Estimates for ideal, clean interfaces

YGe(111)/ScAlN2(010) [wurtzite (10-10)]
functional: ML-estimated r²SCAN+rVV10
remark: this method failed a lab check: work of separation
ideal work of separation (W_sep): 1.7 J/m²

FeSn(0001)/RbHgF3(110)
functional: ML-estimated r²SCAN+rVV10
remark: this method failed a lab check: work of separation
ideal work of separation (W_sep): 1.88 J/m²

I41/amd ScPO4(110) on Pnma YScO3(110)
functional: ML-estimated r²SCAN+rVV10
ideal work of separation (W_sep): 1.26 J/m²

MoGe2(101)/Mo(110)
functional: ML-estimated r²SCAN+rVV10
ideal work of separation (W_sep): 3.97 J/m²